Surrogate-model predictions

| compound | system | theory | remark | result |
|---|---|---|---|---|
| hexagonal GaN | C_N-O_i pair | ML-estimated HSE06 | shallow levels aren't counted | location of ε(0/-1) above the valence band edge 1.57 eV |
| α-quartz SiO2 | Be_i-O_i pair | surrogate HSE06 | shallow levels aren't counted | transition level above valence band (-1/-2) 6.99 eV |
| monoclinic HfO2 | La_Hf-N_i pair | ML-estimated HSE06 | - | fixed-charge binding energy for La_Hf(-1) + N_i(-3) → La_Hf–N_i(-4) -0.17 eV |
| 4H-SiC | Si on C's site next to W on Si's site | ML-HSE06 | shallow levels aren't counted | ε(+1/0) above the valence band maximum 2.01 eV |